These calculated values have been blurred a little, so none is exact

HfZrO4 (Pc), C on O's site next to Ti on Hf's site, an ordered alloy | approximate HSE06 (remark: the host may rearrange around C_O–Ti_Hf(+6); C_O–Ti_Hf(+6) may not be converged; the host may rearrange around C_O–Ti_Hf(+4)) | ε(6+/4+) − Ev: 2.74 eV